Machine-learning estimates, not calculations

| Crystal | Theory | Work of interfacial separation [J m-2] |
|---|---|---|
| Co2MnSi (111)/NbP (001) | ML-estimated r2SCAN+rVV10 | 4.76 |